Predictions of a model fitted to DFT for materials that may not exist (not calculations)

We ran ML-r²SCAN+rVV10 with HSE06 band edges on the Vac_Nb defect in triclinic Nb2Te9 (P-1, No. 2) (in the growth limit that most favours this defect) (remark: further charges may be stable) and found that its formation energy with the Fermi level at midgap is 1.14 eV.
When the Ta_i defect in tetragonal ordered Cd0.5Zn0.5GeP2 (I-4, No. 82) is calculated with an ML model of the study of a defect (r²SCAN, against HSE06's band edges) (remark: further charges may be stable), the defect formation energy at mid-gap under the most favorable growth conditions is 4.48 eV.